Estimated by a model fitted to DFT

[ML-predicted HSE] monoclinic HfO2, interstitial nitrogen (N_i) diffusion, charge state +1: migration barrier = 2.41 eV
[surrogate HSE] zinc-blende ZnTe, silicon–vacancy pair moving on the tellurium sublattice, charge state +2: migration barrier = 1.38 eV
[estimated HSE] wurtzite AlN, interstitial hafnium (Hf_i) diffusion, charge state +4: migration barrier = 2.01 eV
[ML-HSE] ZnO in P63mc, Cu migration by the interstitial mechanism, wurtzite, charge +2: migration barrier = 0.58 eV
[ML-estimated r²SCAN] Ge in Fd-3m, Ru migration by the interstitial mechanism, diamond-cubic, charge +1: migration barrier = 0.64 eV
[estimated HSE] ZnS in F-43m, Ni migration by the vacancy mechanism, zinc-blende, on Zn's site, paired with a vacancy of Zn, charge -2: migration barrier = 1.37 eV
[surrogate r²SCAN] zircon-type ZrSiO4, interstitial gallium (Ga_i) diffusion, charge state +3: migration barrier = 0.31 eV
[surrogate HSE] wurtzite GaN, interstitial niobium (Nb_i) diffusion, charge state +5: migration barrier = 1.96 eV
[surrogate r²SCAN] WS2 in P63/mmc, Se migration by the interstitial mechanism, bulk 2H, charge -2: migration barrier = 1.26 eV
[ML-predicted r²SCAN] corundum Al2O3, interstitial silver (Ag_i) diffusion, charge state 0: migration barrier = 1.37 eV
[estimated r²SCAN] 3C-SiC, interstitial vanadium diffusion, charge state +1: migration barrier = 2.77 eV
[estimated r²SCAN] wurtzite BeO, interstitial iron (Fe_i) diffusion, charge state +2: migration barrier = 1.35 eV